Estimates from a network trained on simulations

With ML-HSE06 with spin–orbit coupling, we obtain for the Si₀.₂₁₈₇₅Ge₀.₆₈₇₅Sn₀.₀₉₃₇₅/Al₀.₄₃₇₅Ga₀.₅₆₂₅As₀.₇₅Sb₀.₂₅ interface on GaAs(110) (remark: this method failed a lab check) a hole barrier from the first layer into the second of 0.43 eV.
Calculations on Al0.6875Ga0.3125As0.375P0.625/AlP on GaAs(001) with ML-HSE06 with spin–orbit coupling (remark: this method failed a lab check) yield a hole barrier from the first layer into the second of 0.34 eV.
With ML-HSE06 with spin–orbit coupling, we obtain for the AlAs/In₀.₁₂₅Ga₀.₈₇₅As₀.₁₂₅Sb₀.₈₇₅ interface on GaAs(001) (remark: this method failed a lab check) a hole barrier from the first layer into the second of -1.69 eV.
Calculations on In0.375Al0.625As0.75P0.25/Al0.875Ga0.125As0.625Sb0.375 on GaAs(001) with ML-HSE06 with spin–orbit coupling (remark: this method failed a lab check) yield a hole barrier from the first layer into the second of -0.53 eV.
Calculations on the InAs/InP₀.₈₇₅Sb₀.₁₂₅ interface on InAs₀.₅₆₂₅P₀.₄₃₇₅(110) with ML-HSE06 with spin–orbit coupling (remark: this method failed a lab check) yield a hole barrier from the first layer into the second of 0.22 eV.
With ML-HSE06 with spin–orbit coupling, we obtain for the In₀.₅₆₂₅Al₀.₄₃₇₅As/AlSb interface on Al₀.₅₆₂₅Ga₀.₄₃₇₅Sb(001) (remark: this method failed a lab check) a hole barrier from the first layer into the second of -0.24 eV.
With ML-HSE06 with spin–orbit coupling, we obtain for In0.0625Al0.125Ga0.8125N/In0.125Al0.125Ga0.75N on GaN(10−10) (remark: this method failed a lab check) a hole barrier from the first layer into the second of -0.08 eV.
Calculations on In0.5625Ga0.4375As0.8125P0.1875/In0.125Ga0.875As0.6875Sb0.3125 on Ge(110) with ML-HSE06 with spin–orbit coupling (remark: this method failed a lab check) yield a hole barrier from the first layer into the second of -0.40 eV.
With ML-HSE06 with spin–orbit coupling, we obtain for Mg0.3125Zn0.6875O/Al0.5Ga0.5N on GaN(0001) (remark: this method failed a lab check) a hole barrier from the first layer into the second of 0.14 eV.
With ML-HSE06 with spin–orbit coupling, we obtain for the In₀.₂₅Ga₀.₇₅As₀.₁₈₇₅Sb₀.₈₁₂₅/MgSe₀.₂₅Te₀.₇₅ interface on CdSe₀.₁₂₅Te₀.₈₇₅(001) (remark: this method failed a lab check) a hole barrier from the first layer into the second of 1.51 eV.
Calculations on the In₀.₅₆₂₅Al₀.₄₃₇₅As/InP interface on In₀.₅₆₂₅Ga₀.₄₃₇₅As(001) with ML-HSE06 with spin–orbit coupling (remark: this method failed a lab check) yield a hole barrier from the first layer into the second of 0.21 eV.
With ML-HSE06 with spin–orbit coupling, we obtain for GaAs0.4375P0.5625/GaAs0.75Sb0.25 on InP(001) (remark: this method failed a lab check) a hole barrier from the first layer into the second of -0.24 eV.